Predictions of a model fitted to DFT for materials that may not exist:

* Al0.82Mg0.14Si0.04O1.45 glass: ML-r²SCAN (remark: a learned potential made the glass) formation energy -3.1 eV atom⁻¹